Surrogate-model predictions for known or invented materials:

Within ML-r2SCAN meta-GGA, the (01-13) trigonal MnFeAl surface [P3m1, No. 156] is found to have a surface formation energy of 1.9 J m-2.
Within ML-r2SCAN meta-GGA, rhombohedral TcCoAu6 [R3, No. 146] is found to have a bulk elastic modulus of 153 GPa.
AcScO3 [R-3] was studied in ML-HSE06 hybrid DFT, where its E_f equals -3.5 eV/atom.
Within ML-r²SCAN+rVV10 with HSE06 band edges, the cubic PbS (110)/X1-La2SiO5 (010) heterojunction is found to have a valence band offset E_v(PbS) − E_v(La2SiO5) of 2.8 eV.
A dilute Sb solute in hexagonal titanium (Ti) [P6_3/mmc, No. 194] was studied in ML-r2SCAN meta-GGA, where its heat of solution ΔH_sol from the pure element equals -1.3 eV.
monoclinic U3SI3Br4 [Cm, No. 8] was studied in ML-r²SCAN+U+rVV10, where its m_h* equals 12 m0.
A dilute Co solute in cubic palladium (Pd) [Fm-3m, No. 225] was studied in ML-r2SCAN meta-GGA, where its heat of solution ΔH_sol from the pure element equals -0.1 eV.
Within ML-r2SCAN meta-GGA, orthorhombic Sr6CdCu2 [Pnnm, No. 58] is found to have an ω_p of 2.0 eV.